## barium magnesium niobate (10-12) [P-3m1]/Sr4P2O (001) [I4/mmm] junction
ML-r2SCAN+rVV10 with HSE06 band edges results
valence band offset E_v(Ba3MgNb2O9) − E_v(Sr4P2O): -3.20 eV

## P4/nmm ThOTe(001) on Imma Ca3GeO(121)
ML-r2SCAN+rVV10 with HSE06 band edges results
valence band offset E_v(ThOTe) − E_v(Ca3GeO): -1.21 eV

## Sr2ZnN2 (001) [I4/mmm]/MgAl2Se4 (0001) [R-3m] junction
ML-r2SCAN+rVV10 with HSE06 band edges results
valence band offset E_v(Sr2ZnN2) − E_v(MgAl2Se4): 1.59 eV

## P4/nmm BaHBr(001) on P41212 TeO2(101)
ML-r2SCAN+rVV10 with HSE06 band edges results
valence band offset E_v(BaHBr) − E_v(TeO2): 1.08 eV

## R-3 SbI3(01-12) on Cmcm CsCuO(010), fit 4
ML-r2SCAN+rVV10 with HSE06 band edges results
valence band offset E_v(SbI3) − E_v(CsCuO): -1.58 eV

## Pm-3m LaAlO3(110) on I4/mmm SnF4(001)
ML-r2SCAN+rVV10 with HSE06 band edges results
valence band offset E_v(LaAlO3) − E_v(SnF4): 4.11 eV

## aluminum nitride (11-20) [P6_3mc]/AlInP2 (100) [P-4m2] [zincblende (110)] junction
ML-r2SCAN+rVV10 with HSE06 band edges results
valence band offset E_v(AlN) − E_v(AlInP2): -1.89 eV

## boron phosphide (111)B [F-43m]/zirconia (111) [P2_1/c] junction
ML-r2SCAN+rVV10 with HSE06 band edges results
valence band offset E_v(BP) − E_v(ZrO2): 3.47 eV

## cesium lead chloride (110) [Pm-3m]/antimony trisulfide (100) [Pnma] junction
ML-r2SCAN+rVV10 with HSE06 band edges results
valence band offset E_v(CsPbCl3) − E_v(Sb2S3): 0.54 eV

## Cu2CdSnTe4 (101) [I-42m]/indium phosphide (111)B [F-43m] junction
ML-r2SCAN+rVV10 with HSE06 band edges results
valence band offset E_v(Cu2CdSnTe4) − E_v(InP): 0.36 eV

## NbRuSb (100) [F-43m]/gallium nitride (110) [F-43m] junction
ML-r2SCAN+rVV10 with HSE06 band edges results
valence band offset E_v(NbRuSb) − E_v(GaN): 1.48 eV

## P4/nmm BaHfN2(001) on P-3m1 Nd2O2S(0001), fit 2
ML-r2SCAN+rVV10 with HSE06 band edges results
remark: 4f levels left out
valence band offset E_v(BaHfN2) − E_v(Nd2O2S): 1.87 eV